Source of all values: a machine-learned model estimating the named method's output, not calculations or measurements. Some random noise has been added.

The table lists the ML-HSE06 incremental binding energy (separate cluster and interstitial minus the combined complex, all neutral) for the complex formed when interstitial Co joins the dopant-decorated vacancy Sb2V in diamond-cubic germanium as 2.8 eV.
ML-HSE06 puts the association energy (> 0 is attractive) for neutral defects for interstitial Al next to interstitial W in rutile TiO2 (P42/mnm) at about -0.6 eV.
Going by ML-HSE06, the pair binding energy for neutral pair from neutral constituents (energy released on pairing) for a Bi–Au defect pair (Bi_As–Au_i) in zincblende GaAs should be about 0.2 eV.
Here the pair binding energy for neutral pair from neutral constituents (energy cost of separating the pair) for N on O's site next to Se on O's site in rutile GeO2 (P42/mnm) is given by ML-HSE06 as about 0.7 eV.
We report the ML-r²SCAN+rVV10 relaxed separation work (lower of the values for leaving the impurity on the film or on the substrate) for W(110) deposited over 8.6e14 Cl atoms per square centimetre on Ti₅Si₃(101̄0) (Mn5Si3 structure) (remark: this method has passed no lab check, and failed one on pairs that react) as 1.1 J/m2.
Result for an extra B atom between lattice sites placed at the Ni₂Si-on-Ge(110) interface (remark: an idealized interface), ML-r2SCAN level, dopant segregation energy: about -2.7 eV.
The work of separation after relaxation that ML-r²SCAN+rVV10 assigns to Ag(111) in contact with Ta-terminated TaN(0001) (tungsten carbide structure) across an interface containing 11.5 C atoms per square nanometre (remark: this method has passed no lab check, and failed one on pairs that react) is 1.1 J/m2.
Based on ML-r²SCAN+rVV10, the work of separation (relaxed separated slabs minus the joined interface, per unit area, with the impurity on its preferred side) for an interface holding 6.7e14 atoms/cm² of Cl between Re(0001) and VB(111) (CrB structure) (remark: this method has passed no lab check, and failed one on pairs that react) is estimated at 0.9 J/m2.
If ML-HSE06 is used for Hf on Ga's site next to interstitial Mn in wurtzite GaN (P63mc), the resulting binding energy (positive means attraction) for neutral defects is 0.81 eV.
For a system consisting of Ag(111) on SrO(001) (rock salt structure) with 0.44 ML of Zr trapped beneath the film (remark: not checked against measurements), the ML-r2SCAN work of separation (relaxed separated slabs minus the joined interface, per unit area, with the impurity on its preferred side) is about 1.5 J/m2.
For reference, the ML-r2SCAN interfacial segregation energy for interstitial Ta in the interfacial region of ZrW₂/Si(111) (remark: an idealized interface) is about -3.0 eV.
The E<sub>bind</sub> (positive if bound) for neutral pair from neutral constituents obtained with ML-HSE06 for a defect pair of Ag at a substitutional site and Cl at a substitutional site in diamond cubic elemental silicon is 2.5 eV.
Checked the ML-r2SCAN relaxed work of separation (cost per unit area of detaching the film, with the impurity on the more favourable face) for the Rh(111)-on-LaPO₄(010) (monazite structure) interface carrying B at 1/2 monolayer coverage (remark: not checked against measurements) and got 0.31 J/m2.
